# Neural-network predictions for possibly hypothetical materials

Task: estimate the ML-r2SCAN with spin–orbit coupling result for Be23Si5N22 (Pm).
Answer: valence-band spin-splitting constant 0.000 eV Å

Task: estimate the ML-DFT (r2SCAN) result for Ba3Hf2Al6Ga10Co6 (I4/mmm).
Answer: absorptive part ε_2 of the complex permittivity for 633 nm light 19

Task: estimate the ML-r2SCAN shifted to the HSE06 gap result for YBiSb2Te2Se4 (R3m).
Answer: real part of the refractive index for E ∥ c at 589 nm 5.1

Q: What does ML-r2SCAN+rVV10 with HSE06 band edges give for interstitial In in In2S3 (Cc) (in the growth that favours it most) (remark: further charges may be stable)?
A: The charge-state 0 formation energy (E_F at the VB maximum) is 2.3 eV.

Q: What does ML-DFT (r2SCAN) give for Ti2Rh3Ru (P-3m1)?
A: The ρ_0λ product is 15 ×10⁻¹⁶ Ω m².

Q: What does ML-DFT (r2SCAN) give for PbSrPdO3 (Imm2)?
A: The Ranganathan–Ostoja-Starzewski anisotropy index is 1.8.

Q: What does ML-DFT (r2SCAN) give for PrGaAg2O4 (P-1)?
A: The shear wave velocity is 1.9 km/s.

Q: What does ML-r2SCAN with HSE06 band edges give for a thallium-on-aluminum antisite (Tl(Al)) in Tl2Al4O9 (Pbam) (in the growth environment that most promotes this defect) (remark: further charges may be stable)?
A: The charge-state +2 formation energy (E_F at the VB maximum) is 0.9 eV.

Q: What does ML-DFT (r2SCAN) give for La2MgHg (Fm-3m)?
A: The magnetic moment is 0.00 μ_B/atom.

Task: estimate the ML-DFT (r2SCAN) result for La3MgPd8 (R3m).
Answer: interband part of Im ε(ω) at a photon energy of 1 eV 38

Task: estimate the ML-r2SCAN+rVV10 and r2SCAN result for AgBaGaTe3 (Cm).
Answer: effective g_33 along the optimum direction 73 mV m/N

Q: What does ML-r2SCAN+U shifted to the HSE06 gap give for Ni6OF11 (Amm2)?
A: The real part of the refractive index for E ∥ c at 589 nm is 1.7.

Q: What does ML-HSE06 with spin–orbit coupling give for the interface of Ga0.25Al0.75Sb with InP0.25As0.75 grown on InAs0.5625P0.4375(001)?
A: The predicted band gap E_g of InAs0.75P0.25 is 0.56 eV.

Q: What does ML-DFT (r2SCAN) give for MgTi10Al2CrGa2Rh6 (P-1)?
A: The single-crystal elastic constant C12 is 115 GPa.

Task: estimate the ML-DFT (r2SCAN) result for ZrTa6Ir15 (Pmc2_1).
Answer: SOC-corrected formation energy -0.7 eV per atom

Task: estimate the ML-r2SCAN with HSE06 band edges result for a beryllium-for-boron substitution (Be(B)) in Cu2GaBS4 (I-4) (in the growth environment that most promotes this defect) (remark: further charges may be stable).
Answer: charge-state -1 formation energy (E_F at the VB maximum) 1.0 eV